* BaMnNiGe2 (barium manganese nickel germanide) [I-4m2, tetragonal]: ML-DFT-r2SCAN cohesion energy 3.97 eV per atom
* Mg10Sc3As3Pd15 [P3, trigonal]: ML-DFT-r2SCAN cohesion energy 3.99 eV per atom
* Sc6C2O [C2/m]: ML-DFT-r2SCAN cohesion energy 5.84 eV per atom
* Ba3Pd2Zn9 [Immm]: ML-DFT-r2SCAN cohesion energy 2.25 eV per atom
* ScZr3Ir4 intermetallic [R-3m, rhombohedral]: ML-DFT-r2SCAN cohesion energy 7.18 eV per atom
* NaTl2AsO4 [P1]: ML-r²SCAN+rVV10 cohesion energy 3.95 eV per atom
* BaLaSe2F [P4/nmm, tetragonal]: ML-r²SCAN+rVV10 cohesion energy 5.39 eV per atom
* Rh3InGe2 (rhodium indium germanide) [P63/mmc, hexagonal]: ML-DFT-r2SCAN cohesion energy 4.89 eV per atom
* MoW2S6O24 [C2/m]: ML-r²SCAN+rVV10 cohesion energy 4.86 eV per atom
* Ba3Rh(CN)3 [P63/m, hexagonal]: ML-r²SCAN+rVV10 cohesion energy 5.79 eV per atom
* La6RuGe2 (lanthanum ruthenium germanide) [P-62m, hexagonal]: ML-DFT-r2SCAN cohesion energy 4.78 eV per atom
* Ca4Ni3O10 (calcium nickel oxide) [P21/c, monoclinic]: ML-DFT-r2SCAN cohesion energy 5.02 eV per atom
* Sr2PdRhN2 (strontium palladium rhodium nitride) [Pmmm, orthorhombic]: ML-DFT-r2SCAN cohesion energy 4.42 eV per atom
* Ag4Si (silver silicide) [I4/m, tetragonal]: ML-DFT-r2SCAN cohesion energy 3.08 eV per atom
* AuBiAs (gold bismuth arsenide) [P3m1, trigonal]: ML-DFT-r2SCAN cohesion energy 2.82 eV per atom
* BiIn3Te2 [I4/mmm]: ML-DFT-r2SCAN cohesion energy 2.66 eV per atom
* SrZrSe3 (strontium zirconium selenide) [Pnma, orthorhombic]: ML-r²SCAN+rVV10 cohesion energy 5.13 eV per atom
* Zr2Ni3CuAl2 intermetallic [P3m1, trigonal]: ML-DFT-r2SCAN cohesion energy 5.13 eV per atom
* BaWO2(SO4) [P-421m, tetragonal]: ML-DFT-r2SCAN cohesion energy 5.63 eV per atom
* Ba8Ti3GaAu3N5 [P-62m, hexagonal]: ML-DFT-r2SCAN cohesion energy 4.35 eV per atom
* HfSbTe4 [C2/m, monoclinic]: ML-r²SCAN+rVV10 cohesion energy 3.73 eV per atom
* CsLa2AsO2 [P-3m1, trigonal]: ML-DFT-r2SCAN cohesion energy 5.35 eV per atom
* SrLa2GaHf5Y3S10 [C2/m, monoclinic]: ML-DFT-r2SCAN cohesion energy 5.83 eV per atom
* AgScHfS4 (silver scandium hafnium sulfide) [Imma, orthorhombic]: ML-DFT-r2SCAN cohesion energy 5.21 eV per atom
* Mg2Os4Si5 (magnesium osmium silicide) [Ibam, orthorhombic]: ML-DFT-r2SCAN cohesion energy 5.77 eV per atom
* BaSrCrRe2O12 [C2/c]: ML-DFT-r2SCAN cohesion energy 5.59 eV per atom
* Sr4InAg12Au22 intermetallic [Imm2, orthorhombic]: ML-DFT-r2SCAN cohesion energy 3.36 eV per atom
* YAgSn2Te4 (yttrium silver tin telluride) [P2/m, monoclinic]: ML-r²SCAN+rVV10 cohesion energy 3.67 eV per atom
* SrMgOTe [P3m1, trigonal]: ML-DFT-r2SCAN cohesion energy 4.29 eV per atom
* Ca2MgAgN [P4/mmm]: ML-DFT-r2SCAN cohesion energy 3.26 eV per atom
* Rh9V2Ga [P4/mmm]: ML-DFT-r2SCAN cohesion energy 5.51 eV per atom
* GaTa8N9 (gallium tantalum nitride) [P63/mmc, hexagonal]: ML-DFT-r2SCAN cohesion energy 7.29 eV per atom